Estimated by a model fitted to DFT

{"compound": "anatase (TiO2)", "system": "Na_{Ti}-B_{Ti} associate", "method": "estimated HSE06", "binding energy (positive if they attract) (between neutral defects) [eV]": 1.5}
{"compound": "cubic BN", "system": "Fe_{i}-F_{N} associate", "method": "surrogate HSE06", "binding energy (positive if they attract) (between neutral defects) [eV]": 2.03}
{"compound": "beta-Ga2O3", "space_group": "C2/m", "system": "Fe on Ga's site next to Fe on Ga's site", "method": "ML-predicted HSE06", "binding energy (positive if they attract) (Fe_Ga(0) + Fe_Ga(0) → Fe_Ga–Fe_Ga(0)) [eV]": 0.1}
{"compound": "monoclinic ZrO2", "space_group": "P21/c", "system": "V_{Zr}-B_{Zr} associate", "method": "ML-HSE06", "binding energy (positive if they attract) (B_Zr(-1) + v_Zr(0) → B_Zr–v_Zr(-1)) [eV]": 0.97}
{"compound": "2H-WSe2", "system": "C_{i}-F_{Se} associate", "method": "ML-estimated HSE06", "binding energy (positive if they attract) (between neutral defects) [eV]": 1.59}
{"compound": "alpha-quartz SiO2", "space_group": "P3221", "system": "P_{O}-Li_{Si} associate", "method": "ML-estimated HSE06", "binding energy (positive if they attract) (between neutral defects) [eV]": 7.18}
{"compound": "HfO2", "space_group": "Pca21", "system": "Ta on Hf's site next to W on Hf's site", "method": "ML-estimated HSE06", "binding energy (positive if they attract) (Ta_Hf(+1) + W_Hf(+1) → Ta_Hf–W_Hf(+2)) [eV]": 0.05}
{"compound": "ZnTe", "system": "Si_{Zn}-Na_{Zn} associate", "method": "surrogate HSE06", "binding energy (positive if they attract) (between neutral defects) [eV]": 1.5}
{"compound": "α-Al2O3", "space_group": "R-3c", "system": "Na_{i}-Fe_{Al} associate", "method": "surrogate HSE06", "binding energy (positive if they attract) (Fermi level at mid-gap) [eV]": 0.62}
{"compound": "molybdenite (MoS2)", "space_group": "P63/mmc", "system": "Zr_{Mo}-Ta_{Mo} associate", "method": "surrogate HSE06", "binding energy (positive if they attract) (Ta_Mo(-1) + Zr_Mo(-2) + 2 h⁺ → Ta_Mo–Zr_Mo(-1)) [eV]": -0.16}
{"compound": "InP", "system": "N_{P}-Ba_{In} associate", "method": "ML-estimated HSE06", "binding energy (positive if they attract) (Ba_In(-1) + N_P(0) → Ba_In–N_P(-1)) [eV]": 0.73}
{"compound": "ZnO", "system": "Fe_{i}-Na_{Zn} associate", "method": "ML-HSE06", "binding energy (positive if they attract) (Fermi level at the valence band's top) [eV]": 2.02}